Machine-learning estimates, not calculations

According to ML-predicted r2SCAN, vacancy-assisted diffusion of substitutional iodine on silicon sites in 3C-silicon carbide (neutral) has a migration barrier of 4.32 eV.

At the ML-estimated HSE06 level, vacancy-assisted diffusion of substitutional selenium on carbon sites in diamond-cubic carbon (+1 charge state) shows a migration barrier of 9.08 eV.

According to ML-predicted r2SCAN, diffusion of interstitial nickel in zinc-blende ZnS (+2 charge state) has a migration barrier of 0.74 eV.

At the ML-predicted HSE06 level, Mn migration by the interstitial mechanism in Sc2O3 [Ia-3] (bixbyite, charge +2) shows a migration barrier of 1.12 eV.

At the estimated r2SCAN level, diffusion of interstitial nitrogen in bixbyite indium(III) oxide (+1 charge state) shows a migration barrier of 1.55 eV.

At the estimated HSE06 level, diffusion of interstitial nickel in monoclinic hafnia (+3 charge state) shows a migration barrier of 3.6 eV.